compound	theory	remark	result
Al29Sb15Te46Se10 glass (at.%)	ML-r2SCAN+rVV10	a learned potential made the glass	energy of formation -0.4 eV/atom
single-layer MoSi2N4 on a MoSi2(110) electrode	ML-r2SCAN+rVV10	-	energy per unit area to separate the interface into unrelaxed slabs 0.4 J/m2